Surrogate-model predictions

## SiC (F-43m), Bi_C + V_C complex in the -2 charge state, 3C
estimated HSE06 results
activation energy for migration: 4.67 eV